Learned estimates of DFT results for possibly hypothetical materials (not simulated directly)

At the ML-r2SCAN meta-GGA level, HfAuBiTe₄ (No. 9) shows an ε∞ (r2SCAN) of 17.

At the ML-r²SCAN with HSE06's shift level, amorphous B48Y32Si20 oxynitride with 40% N (remark: a learned potential made the glass; this method failed a lab check) shows a predicted Tauc gap of 4.6 eV.

At the ML-r2SCAN meta-GGA level, Pb₃ZrK₄O₈ (No. 146) shows an electron effective mass of 0.9 m₀.

At the ML-RPBE level, Au₆Pd₆Ho (001) (No. 71) shows an E_ads(H) from RPBE of -0.3 eV.

According to ML-r2SCAN meta-GGA, ZrRu₂P (No. 123) has an E_f of -0.7 eV atom⁻¹.

At the ML-r²SCAN+rVV10 level, double-layer Mn₂Ga₂S₅ (remark: this method failed a lab check) shows an interfacial work of separation of 0.27 J m⁻².

According to ML-HSE06 hybrid DFT, CoTa2S6 (P-1) has a predicted band gap Eg of 0.3 eV.

According to ML-r2SCAN meta-GGA, RhRu₂Pd₇Ir₆In₈La₄ (No. 6) has a bulk modulus B0 of 140 GPa.

According to ML-r²SCAN+rVV10, PbV₂Ti₉S₂₂ (No. 164) has a bulk modulus B0 of 39 GPa.

According to ML-r2SCAN meta-GGA, the ZrO₂/crystalline W₃TaC₄ interface (remark: a learned potential made the glass) has an ideal work of separation with unrelaxed surfaces of 1.9 J m⁻².

At the ML-r2SCAN meta-GGA level, Rh₃Pt₈CrScZr (No. 164) shows an elastic shear modulus of 97 GPa.

According to ML-r²SCAN+rVV10, double-layer NbFeTe₂ (remark: this method failed a lab check) has an interfacial work of separation of 0.36 J m⁻².

According to ML-r²SCAN with hybrid band edges, amorphous Ta0.6Ti0.4O2.3 on monolayer MoS2 (remark: a learned potential made the glass; this method failed a lab check) has a CBO (insulator − the semiconductor) of 0.8 eV.

At the ML-r2SCAN meta-GGA level, Ti₈C₃N₂ (No. 166) shows a room-temperature resistivity of 39 μΩ cm.

According to ML-GW (G0W0@r²SCAN), LaNi₂AsO₆ (No. 12) has a predicted band gap Eg of 3.8 eV.

At the ML-r²SCAN+rVV10 level, MgHg2CdTe4 (I-42m) shows a Tr(κL)/3 of the isotopically pure material at 300 K (BTE, r2SCAN functional) of 0.7 W/mK.

According to ML-HSE06 + SOC, the InAs/InAs₁₋ₓPₓ (x = 0.1875) heterojunction, coherently strained to (110)-oriented CdSe₀.₆₂₅Te₀.₃₇₅ (remark: this method failed a lab check) has a VBO (first layer − the second layer) of 0.0 eV.

According to an ML model of the study of adsorption in HSE06 (starting from r²SCAN's structures), ZrAs₂ (210) (No. 62) has a CO adsorption energy (HSE06) of -0.8 eV.

At the ML-r²SCAN+rVV10 level, ML WSSe (S side down) supported on Tl(0001) shows a work of separation without relaxation of 0.5 J m⁻².

According to ML-r²SCAN+rVV10, quasi-harmonic to first order, Zn₉Ac₂Ba₆Se₁₈ (No. 62) has a r2SCAN-calculated average linear thermal expansivity at T = 300 K of 14 ppm/°C.

According to ML-r²SCAN+rVV10, Cd₂Cs₂Te₃ (No. 19) has a predicted band gap Eg of 1.7 eV.

At the ML-r2SCAN meta-GGA level, Y₆Tb₄Te₁₅ (No. 12) (temperature: 300) shows a Tr(κL)/3 of the isotopically pure material at 300 K (BTE, r2SCAN functional) of 2.0 W/mK.

At the ML-r²SCAN+rVV10 level, Hf–Sn–Zr–O–N glass (27.6 at.% Hf, 4.2 at.% Sn, 3.5 at.% Zr, 52.3 at.% O and 12.3 at.% N) (remark: a learned potential made the glass) shows a modulus of elasticity in tension of 151 GPa.

According to ML-RPBE, the (100) surface of AlSi (Amm2) has a surface formation energy of 0.7 J m⁻².